Neural-network predictions for materials that may not exist (not simulated directly).

Si0.75Al0.25O0.997N0.585 glass by ML-r2SCAN meta-GGA (remark: a learned potential made the glass) => εs 6.57
Ti6O(10-10) (P-31c) on a GaP(100) (F-43m) substrate by ML-r2SCAN+rVV10 with HSE06 band edges (remark: this method failed a lab check) => φBn 1.28 eV
Ag2PO3F (silver monofluorophosphate) [C2/c, no. 15], nitrogen at the oxygen position (N_O) by ML-HSE06 hybrid DFT (remark: further charges may be stable) => acceptor level (0/-) above Ev 1.32 eV
AlAs(001) with a V3B2 overlayer by ML-r2SCAN with HSE06 band edges (remark: this method failed a lab check) => φBn 0.83 eV
Sr2BGaO6(110) surface [I4/m, no. 87], from the bulk band edges by ML-r2SCAN meta-GGA => ionization potential 4.80 eV
Cs2Ag2SnS4 [Fddd, no. 70], silver vacancy migration, ion charge: 1, path: the easiest by ML-r2SCAN on a learned potential's paths => diffusion energy barrier 0.92 eV
CeThBe4Ge4 [P4/mmm, no. 123] by ML-r2SCAN meta-GGA => electrical resistivity at 300 K 29.5 μΩ cm
C2/c MgGeO3(11-1) on F-43m InP(111)B by ML-r2SCAN+rVV10 with HSE06 band edges => VBO (film − the substrate) -2.91 eV